Throughout this document, values are a machine-learned model's estimates of what the named functional would produce, not calculations or measurements. Some random noise has been added.

System: a single W adatom and substitutional Ge on the W site side by side in 1L-WS2; functional: surrogate DFT-HSE06; binding energy (separated minus paired, all defects neutral): 2.69 eV.
Here the E_bind for neutral defects (isolated defects minus complex) for the Sn-C pair (Sn(Mg)–C(O)) in MgO is given by surrogate DFT-HSE06 as about 6.7 eV.
The surrogate DFT-HSE06 data give the binding energy (positive if they attract) (between neutral defects) for the (Ni_i–Al_i) defect complex in alpha-GaN as 1.5 eV.
The short answer is that the surrogate DFT-r2SCAN dopant segregation energy for the Nb3Pt/Si(100) heterointerface hosting an interstitial F atom (remark: an idealized interface) is about -1.39 eV.
For the binding energy (positive if they attract) (between neutral defects) for a complex of a substitutional Mg impurity and a substitutional P impurity in elemental silicon-I, the surrogate DFT-HSE06 value is 1.8 eV.
